Approximate values: calculated results with some random noise added.

The approximate HSE value of the donor ionization energy (0/1+) for an oxygen–hafnium divacancy (V_O–V_Hf) in o-HfO₂ (Pca2₁, no. 29) (remark: the host may rearrange around v_Hf–v_O(+1); the host may rearrange around v_Hf–v_O(0)) is 4.94 eV.
The approximate HSE prediction for the (1-/0) acceptor level below the conduction band of Ga on Si's site next to interstitial C in diamond cubic Si (Fd-3m) is about 0.97 eV.
For the Na-Al pair (Naᵢ–Al_Si) in alpha-quartz SiO₂ (remark: the host may rearrange around Al_Si–Na_i(-2); some electrons of Al_Si–Na_i(-2) may be the host's own), the approximate HSE (2-/0) transition level below the conduction band is about 0.3 eV.
The (0/2+) transition level below the conduction band that approximate HSE assigns to the N-N pair (N_O–N_O) in beta-Ga₂O₃ is about 2.9 eV.
The approximate HSE result for the (2-/1-) double acceptor level below the conduction band of Ti at the W position in 2H-WSe₂ is about 0.61 eV.
For the N-La pair (N_O–La_Hf) in ordered Hf₀.₅Zr₀.₅O₂ (Pc, no. 7, long-range-ordered alloy) (remark: La_Hf–N_O(+4) has rearranged away from the named sites; La_Hf–N_O(+4) may not be converged), the (2+/4+) transition level below the conduction band expected from approximate HSE is about 3.66 eV.
With the approximate HSE functional, the (1-/0) acceptor level below the conduction band for the vacancy-Sn pair (V_P–Sn_In) in zinc-blende InP (F4̄3m, no. 216) (remark: at or just beyond a band edge in HSE06) works out to 0.52 eV.
For reference, the approximate HSE (1+/2+) double donor level below the conduction band for O on F's site next to Y on Ca's site in CaF2 (Fm-3m) (remark: the host may rearrange around O_F–Y_Ca(+2)) is about 8.33 eV.
Next is the N-N pair (N_O–N_O) in sinoite (Si₂N₂O), where approximate HSE puts the (2-/0) transition level below the conduction band at about 3.5 eV.
With exchange and correlation described by approximate HSE, the (2-/1-) double acceptor level below the conduction band for the N-Hf pair (N_O–Hf_Al) in theta-Al₂O₃ is about 0.68 eV.
Checked the approximate HSE donor ionization energy (0/1+) for the F-Al pair (F_O–Al_Sn) in cassiterite (SnO₂) and got about 2.3 eV.
If you need the (4-/3-) transition level below the conduction band for a Si vacancy in beta-Si₃N₄ (P6₃/m, no. 176) (remark: v_Si(-4) may not be converged; v_Si can rearrange into a lower defect), approximate HSE gives about 2.30 eV.
The donor ionization energy (0/1+) obtained with approximate HSE for Si on C's site next to Ti on Si's site in 4H-SiC (P63mc) is about 2.4 eV.
